Source of all values: a machine-learned model estimating the named method's output, not calculations or measurements. Some random noise has been added.

Turning to the Se_O–Ru_i complex in bromellite (BeO), the ML-hybrid DFT (HSE06) binding energy (energy cost of separating the pair) for neutral defects amounts to 0.17 eV.
The ML-DFT (r2SCAN) prediction for the impurity-modified work of separation of the Bi(0001)/Ta₂C(011̄2) boundary decorated with H at a dose of 5.9e14 cm^-2 (remark: not checked against measurements) is 0.58 J m-2.
The ML-hybrid DFT (HSE06) result for the binding energy of the complex for neutral pair from neutral constituents (positive = bound) of a complex of Si-site Pd and Ge-site Co (Pd_Si–Co_Ge) in zinc-blende SiGe (F-43m, no. 216, ordered arrangement of the alloy atoms) is about 0.1 eV.
System: a complex of substitutional silver on the germanium site and substitutional fluorine on the germanium site in zinc-blende Si₀.₅Ge₀.₅ (an ordered alloy); functional: ML-hybrid DFT (HSE06); association energy (neutral pair from neutral constituents, energy released on pairing): 1.77 eV.
The table lists the ML-DFT (r2SCAN) work of separation after relaxation for Ag(111) on Ta-terminated TaB₂(0001) with 6.9 atoms/nm² of H between them (remark: not checked against measurements) as about 1.6 J m-2.
